These calculated values have been blurred a little, so none is exact.

Estimated metastable (+/0) donor level above the valence band for As on Ge's site next to Bi on Ge's site in diamond-cubic Ge (Fd-3m) (approximate DFT-HSE06): about 0.38 eV.
The approximate DFT-HSE06 number for the pairing energy (positive = bound) for Fermi level at the conduction band minimum of a complex of B replacing Si and Ti replacing Si in β-Si3N4 is -0.48 eV.
For a system consisting of scandium(III) sulfide (001) (Fddd) on top of strontium metaantimonate (10-12) (P-31m), the approximate r²SCAN+rVV10 with HSE06 band edges conduction-band edge of Sc2S3 above that of SrSb2O6 is about -0.42 eV.
For a complex of Ag replacing Zn and the Zn vacancy in wurtzite ZnO, the approximate DFT-HSE06 acceptor ionization energy (0/−) is about 0.38 eV.
Note on rhodium(100) (Fm-3m) on top of magnesium sulfide (100) (Fm-3m) (remark: this method failed a lab check: a barrier's change between two metals on one substrate): Schottky barrier height for holes with approximate r²SCAN+rVV10 with HSE06 band edges is 3.3 eV.
In this work, the 3D migration energy barrier Em for Mn migration by the interstitial mechanism in TiO2 (I41/amd, anatase, charge +3, unpaired electrons: 4) at the approximate DFT-HSE06 level is about 1.1 eV.
As for a complex of Zn replacing In and the In vacancy in bixbyite In2O3 (Ia-3) (remark: the host may rearrange around Zn_In–v_In(0)), the pairing energy (positive = bound) for Fermi level in the middle of the gap with approximate DFT-HSE06 comes out at about 0.94 eV.
Note on a complex of Sc replacing Ga and interstitial Ga in hexagonal GaN (remark: the host may rearrange around Sc_Ga–Ga_i(0)): pairing energy (positive = bound) for neutral pair from neutral constituents with approximate DFT-HSE06 is 0.0 eV.
We consider Se on P's site next to a vacancy of In in zinc-blende InP (F-43m) (remark: Se_P–v_In can rearrange into a lower defect; v_In(0) can rearrange into a lower defect; the host may rearrange around v_In(0); v_In can rearrange into a lower defect), for which the approximate DFT-HSE06 pairing energy (positive = bound) for neutral pair from neutral constituents is about 1.67 eV.
In approximate r²SCAN+rVV10 with HSE06 band edges, the valence-band edge of MnO above that of Na2PtO2 associated with manganese(II) oxide (100) (Fm-3m) on top of Na2PtO2(010) (Immm) is about -0.18 eV.
Next is a complex of B replacing Mg and N replacing O in B1 MgO, where approximate DFT-r2SCAN puts the metastable (−/2−) double acceptor level above the valence band at 4.94 eV.
Our approximate HSE06 (VASP, unrelaxed) estimate of the segregation energy with respect to a bulk site for substitutional Se on Si site 2 (2 Ti and 3 Si neighbors) in layer 1 of the a-Ti0.50Si0.50/Si interface (sample 13) is -1.47 eV.
For interstitial O next to interstitial O in diamond-cubic Ge (Fd-3m), the pairing energy (positive = bound) for neutral pair from neutral constituents expected from approximate DFT-HSE06 is about 0.6 eV.
